Surrogate-model predictions

formula  method  remark  result
Pnma SrRuO3(010) on I4/mmm Sr2ZnN2(001)  ML-r2SCAN+rVV10  this method failed a lab check: work of separation  ideal work of separation (W_sep) 3.68 J m⁻²
TiAl (101) on Au (111)  ML-r2SCAN+rVV10  -  ideal work of separation (W_sep) 3.55 J m⁻²
ZrN (100) on KO (111)  ML-r2SCAN+rVV10  this method failed a lab check: work of separation  ideal work of separation (W_sep) 0.38 J m⁻²
Fm-3m LaBi(100) on Fm-3m Cs2ZrCl6(100)  ML-r2SCAN+rVV10  this method failed a lab check: work of separation  ideal work of separation (W_sep) 0.19 J m⁻²
CrB4 (100) on Rh (111)  ML-r2SCAN+rVV10  -  ideal work of separation (W_sep) 5.1 J m⁻²
KMgF3 (110) on Rb2S (110)  ML-r2SCAN+rVV10  -  ideal work of separation (W_sep) 0.58 J m⁻²
MnIr (112) on Cu2GeTe3 (121)  ML-r2SCAN+rVV10  -  ideal work of separation (W_sep) 2.27 J m⁻²
NbB (111) on Zr5Te6 (10-10)  ML-r2SCAN+rVV10  -  ideal work of separation (W_sep) 2.47 J m⁻²
KCl (100) on KErTe2 (10-11)  ML-r2SCAN+rVV10  -  ideal work of separation (W_sep) 0.23 J m⁻²
TiRe (100) on Sr2NBr (10-11)  ML-r2SCAN+rVV10  this method failed a lab check: work of separation  ideal work of separation (W_sep) 0.94 J m⁻²
La(111) on TaN-ended Ta2N(10−11) (ε-Fe2N structure)  ML-r2SCAN+rVV10  this method has passed no lab check, and failed one on pairs that react  separation work 2.69 J m⁻²
tetragonal BaTiO3 (100) on MgSb2O6 (100)  ML-r2SCAN+rVV10  -  ideal work of separation (W_sep) 0.82 J m⁻²
NiSi2 (111) on Ga3PO7 (11-20)  ML-r2SCAN+rVV10  this method failed a lab check: work of separation  ideal work of separation (W_sep) 2.08 J m⁻²
Pnnm CrB4(001) on Fm-3m Pb(100)  ML-r2SCAN+rVV10  -  ideal work of separation (W_sep) 1.86 J m⁻²
PtCoO2 (01-12) on NiTe2 (0001)  ML-r2SCAN+rVV10  -  ideal work of separation (W_sep) 1.05 J m⁻²
Cu2ZnSiTe4 (103) on AgGaSe2 (103)  ML-r2SCAN+rVV10  -  ideal work of separation (W_sep) 0.86 J m⁻²
V3Sn (110) on Sr2Ta2O7 (010)  ML-r2SCAN+rVV10  this method failed a lab check: work of separation  ideal work of separation (W_sep) 2.13 J m⁻²
trigonal Si3N4 (10-10) on rhombohedral LaAlO3 (10-14)  ML-r2SCAN+rVV10  -  ideal work of separation (W_sep) 3.45 J m⁻²
Ti2AlN (10-10) on WP2 (010)  ML-r2SCAN+rVV10  -  ideal work of separation (W_sep) 1.91 J m⁻²
P63/mmc PdTe(10-10) on P63/mmc Hf(10-11)  ML-r2SCAN+rVV10  -  ideal work of separation (W_sep) 2.92 J m⁻²
CuAu (101) on Li3As (10-11)  ML-r2SCAN+rVV10  this method failed a lab check: work of separation  ideal work of separation (W_sep) 1.32 J m⁻²
Cu2O (111) on Mg3Nb6O11 (0001)  ML-r2SCAN+rVV10  -  ideal work of separation (W_sep) 1.58 J m⁻²
Pm-3n Nb3Pt(110) on P63/mmc Ti2AlN(0001)  ML-r2SCAN+rVV10  -  ideal work of separation (W_sep) 4.95 J m⁻²
Ti3Al (0001) on PtGe2 (010)  ML-r2SCAN+rVV10  -  ideal work of separation (W_sep) 3.24 J m⁻²
Ti3Al (10-10) on PbCl2 (001)  ML-r2SCAN+rVV10  this method failed a lab check: work of separation  ideal work of separation (W_sep) 1.76 J m⁻²
Ta (110) on Ho (0001)  ML-r2SCAN+rVV10  -  ideal work of separation (W_sep) 3.41 J m⁻²
CoB (001) on Nb2C (201)  ML-r2SCAN+rVV10  -  ideal work of separation (W_sep) 4.72 J m⁻²
Cr(110) on Sr-ended SrZrO3(101) (orthorhombic perovskite structure)  ML-r2SCAN+rVV10  this method failed a lab check: a work of adhesion's change between two substrates  separation work 1.56 J m⁻²
Mo3Ge (100) on AcH2 (111)  ML-r2SCAN+rVV10  -  ideal work of separation (W_sep) 2.19 J m⁻²
Au (110) on Cu3Ge (001)  ML-r2SCAN+rVV10  -  ideal work of separation (W_sep) 2.63 J m⁻²
Mo2N (100)–Y (0001) interface  ML-r2SCAN+rVV10  this method has passed no lab check, and failed one on pairs that react  separation work 2.91 J m⁻²
P42/mnm Ti2N(110) on I41/a NbO2(100)  ML-r2SCAN+rVV10  this method failed a lab check: work of separation  ideal work of separation (W_sep) 4.14 J m⁻²